Calculated results with some random noise added

GaSb (space group F-43m), diffusing Pt interstitials, q = 0, zinc-blende by approximate HSE06 → kinetic barrier to long-range diffusion (in all three dimensions) 0.85 eV
CoSi2 (space group Fm-3m), vacancy-assisted Mo on Co sites (with V_Co), fluorite-type by approximate r2SCAN → energy barrier for diffusion (excluding formation) (in all three dimensions) 2.36 eV
GaN (space group P63mc), Be_Ga–V_Ga pair in charge state -4, wurtzite by approximate HSE06 (remark: The guest and the vacancy have formal charges of one sign, so they may repel, and be kept together only by the definition) → activation energy for migration (within the (0 0 1) plane) 2.41 eV
hafnon, HfSiO4, F on O's site next to Si on Hf's site by approximate HSE06 → +1/0 thermodynamic level (from VBM) 4.12 eV
β-Si3N4, P substituting for Si paired with the Si vacancy by approximate HSE06 (remark: the host may rearrange around P_Si–v_Si(-2); P_Si–v_Si can rearrange into a lower defect; v_Si can rearrange into a lower defect) → binding energy of the pair in charge state -2 2.06 eV
diamond-cubic Ge (space group Fd-3m), complex of In substituting for Ge and S replacing a Ge atom by approximate HSE06 → transition level above valence band (+1/0) 0.79 eV
C (space group Fd-3m), O on the C site by approximate HSE06 → +2/+1 level relative to the VBM 0.32 eV
rhombohedral LaAlO3, Mg_Al-Si_Al pair by approximate HSE06 → binding energy (attraction positive) for Mg_Al(+1) + Si_Al(+1) → Mg_Al–Si_Al(+2) -0.32 eV
MgO (space group Fm-3m), N interstitial, q = +1, rock-salt, unpaired electrons: 2 by approximate r2SCAN → energy barrier for diffusion (excluding formation) (in all three dimensions) 3.26 eV
β-Ga2O3, Mn(i) in charge state +2, unpaired electrons: 5 by approximate r2SCAN → migration barrier (along [0 1 0]) 0.44 eV
zinc-blende GaAs (space group F-43m), one Ga atom in place of a host As atom paired with a single Si atom replacing As at nearest-neighbour distance by approximate HSE06 → binding energy at E_F = the conduction band's bottom -0.48 eV
SiC (space group P63mc), Se_Si + V_Si complex in charge state -2, 4H by approximate HSE06 → rate-limiting migration barrier (within the (0 0 1) plane) 5.59 eV